Machine-learning estimates, not calculations

Crystal; Functional; Remark; Work of separation [J/m²]
Ni3Si(100)/TaAs2(10-1) interface; ML-estimated r2SCAN+rVV10; -; 3.2
PtS(101)/ZrGeO4(001) interface; ML-estimated r2SCAN+rVV10; -; 0.6
Te2O5(100)/Zr2N2S(0001) interface; ML-estimated r2SCAN+rVV10; -; 1.3
Pm-3m TmIn3(110) on Im-3m Mo(110); ML-estimated r2SCAN+rVV10; -; 3.1
CuAl2(101)/TcP3(100) interface; ML-estimated r2SCAN+rVV10; this method failed a lab check: work of separation; 2
YB4(001)/Li(110) interface; ML-estimated r2SCAN+rVV10; -; 3.1
TiAl(101)/HfO2(100) (polar orthorhombic hafnia structure) stack; ML-estimated r2SCAN+rVV10; this method failed a lab check: a work of adhesion's change between two substrates; 1.9
Fm-3m NdSe(100) on I4/mmm HfH2(101); ML-estimated r2SCAN+rVV10; -; 1.2
Ir4Si5(10-1)/Mo3Ga(111) interface; ML-estimated r2SCAN+rVV10; -; 4.2
I4/m Hf5Te4(100) on I4/mmm VNi3(001); ML-estimated r2SCAN+rVV10; -; 2.1
Cu(110)/FeRh(100) interface; ML-estimated r2SCAN+rVV10; -; 3.5
TaNi2(001)/CoSn2(110) interface; ML-estimated r2SCAN+rVV10; -; 3.1
Fm-3m Au(110) on P21/c MoO2(10-1); ML-estimated r2SCAN+rVV10; -; 0.8
Mo5Si3(100)/In2Si2O7(010) interface; ML-estimated r2SCAN+rVV10; this method failed a lab check: work of separation; 2.8
Au(100)/La2BiO2(101) interface; ML-estimated r2SCAN+rVV10; -; 1.5
ZrMo2(111)/InBO3(10-11) interface; ML-estimated r2SCAN+rVV10; this method failed a lab check: work of separation; 2.7
Tb(0001)/RbLaO2(0001) interface; ML-estimated r2SCAN+rVV10; this method failed a lab check: work of separation; 0.1
ZnWO4(110)/Tl2PtCl6(111) interface; ML-estimated r2SCAN+rVV10; -; 0.5
Be(10-10)/PtF4(110) interface; ML-estimated r2SCAN+rVV10; this method failed a lab check: work of separation; 4
Mo(110)/GaN(11−20) (wurtzite structure) stack; ML-estimated r2SCAN+rVV10; this method failed its lab check; 3
La(111)/PbO(001) (litharge structure) stack; ML-estimated r2SCAN+rVV10; this method failed a lab check: a work of adhesion's change between two substrates; 0.6
PbTe(110)/Ca3SnO(110) interface; ML-estimated r2SCAN+rVV10; -; 1.2
Nb2C(100)/ZnP2(001) interface; ML-estimated r2SCAN+rVV10; this method failed a lab check: work of separation; 2.3
Im-3m Cs(110) on I4/mcm Ta2Ni(211); ML-estimated r2SCAN+rVV10; -; 0.9